Approximate values from a learned model (not first-principles results)

ML-r2SCAN and HSE06 run on monoclinic AlTiNbO6 (aluminum titanium niobium oxide) (Pm) finished: electronic permittivity = 4.68